# A fitted model's guesses for possibly hypothetical materials

Task: estimate the ML-DFT-HSE06 result for Zr3Sn2V(PO4)6 (#146).
Answer: predicted band gap 2.8 eV

Q: What does ML-DFT-r2SCAN give for Zn2S3O8 (#15)?
A: The electronic permittivity by r2SCAN is 2.9.

Q: What does ML-r2SCAN+U give for FeGeNbO6(100) (#102) (from the bulk band edges)?
A: The ionization potential is 8.2 eV.

Q: What does ML-DFT-r2SCAN give for Nb3Cr2In (P63/mmc)?
A: The shear modulus is 64 GPa.

Q: What does ML-DFT-r2SCAN give for Cs3NaV2O7 (#12)?
A: The mean electron mass is 8 electron masses.

Task: estimate the ML-r2SCAN+rVV10 result for RbSrHgSb (#216).
Answer: hole mass 0.4 m_e

Task: estimate the ML model of a dielectric-dependent hybrid+SOC result for Ba0.5Pb0.5TiO3/KTa0.25Nb0.75O3 on Ba0.5Pb0.5TiO3(001) (remark: this method failed a lab check).
Answer: electron barrier from the first layer into the second -0.4 eV

Q: What does ML-DFT-r2SCAN give for GaAl2(PO4)3 (C2) (at 300 K)?
A: The isotopically pure lattice thermal conductivity is 1.8 W/(m K).

Q: What does ML-DFT-r2SCAN give for CaVZnBi3S2O8 (#146)?
A: The predicted band gap is 1.1 eV.

Task: estimate the ML-DFT-r2SCAN result for Cu12Al3P(114) (#123).
Answer: work function 4.9 eV

Task: estimate the ML model of a dielectric-dependent hybrid+SOC result for the interface of PbSnO3 with Sr0.5Ba0.5ZrO3 on KTa0.5Nb0.5O3(001) (remark: this method failed a lab check).
Answer: electron barrier from the first layer into the second 1.6 eV

Task: estimate the ML-DFT-r2SCAN result for Y9Hf2Fe5Ni21B10(310) (#72).
Answer: work function 3.7 eV